| Crystal | Method | Density [g/cm³] |
|---|---|---|
| a-Ge0.71Sc0.29O1.86 | an ML model of a learned potential | 3.59 |
| melt-quenched amorphous SiTeSe (atomic ratio Si:Te:Se = 21:22:57) | an ML model of a learned potential | 3.86 |